# Output of a DFT surrogate for known or invented materials

Calculations on Mn3Ir2Al [Fd-3m] with ML-r²SCAN yield a predicted energy gap of 0.00 eV. Calculations on a (011̄2) slab of AgAsGeLa₂ [R3m, no. 160] with ML-r²SCAN yield a surface energy γ of 0.93 J/m^2. Calculations on LaPd₃S₄ (lanthanum palladium sulfide) [Pm3̄n, no. 223] with ML-r²SCAN yield an intrinsic resistivity at 300 K of 80 μΩ cm. Calculations on Dy₆MnSe₂ (dysprosium manganese selenide) [P6̄2m, no. 189] with ML-r2SCAN+rVV10 yield a formation energy from the elements of -0.86 eV per atom. Calculations on InP with an amorphous ZrO₁.₄₅N₀.₃₆ overlayer with ML-r2SCAN with hybrid band edges (remark: a learned potential made the glass; this method failed a lab check) yield a conduction band offset (insulator minus the semiconductor) of 1.66 eV. Calculations on amorphous Mg58Al28Si14 oxide with an ML model of a learned potential yield a volumetric mass density of 2.84 g/cm^3. With ML-r2SCAN+rVV10, we obtain for amorphous Si75Hf14B6Al5 oxide (remark: a learned potential made the glass) a volumetric mass density of 3.04 g/cm^3. With ML-r2SCAN with HSE06 band edges, we obtain for the Mo₃Ge/AlN(0001) contact (remark: this method failed a lab check) an electron Schottky barrier of 2.35 eV.